| Formula | Space group | Functional | vF,rms [×10⁵ m/s] |
|---|---|---|---|
| Ba2Ru3PdGa4 | P-4m2 | ML-r2SCAN | 3.6 |
| Ga₂MgPt₂ | P4/nmm | ML-r2SCAN | 7.2 |
| CLa₆S₅ | C2/m | ML-r2SCAN | 6.1 |
| Dy₃In₂N₄ | Pmma | ML-r2SCAN | 6.8 |
| La2PdPt3 | P-4m2 | ML-r2SCAN | 5.1 |
| CuInTi₄ | C2/m | ML-r2SCAN | 2.9 |
| BaVN3 | P21/m | ML-r2SCAN | 1.9 |
| Sc3IrIn | P21/c | ML-r2SCAN | 2.0 |
| Ni3Te2Se2 | C2/m | ML-r2SCAN | 4.3 |
| CaAg2Si10 | Fmmm | ML-r2SCAN | 5.3 |
| Cr₃Mo₂Rh₁₆V | R3̄ | ML-r2SCAN | 3.1 |
| CaMg14Cu | Amm2 | ML-r2SCAN | 7.1 |
| Ti4NiZn | C2/m | ML-r2SCAN | 3.1 |
| Sc₅Sn₄ | C2/m | ML-r2SCAN | 2.7 |
| AlIr₃Y₂ | Cmmm | ML-r2SCAN | 5.9 |
| Ir₄NbO₁₁Ru₂ | P2₁/c | ML-r2SCAN | 2.1 |